NiTiO₃(10-11) grown on ZrTe₂(0001) by ML-r2SCAN+rVV10 (remark: this method failed a lab check) → work of interfacial separation 0.36 J m⁻²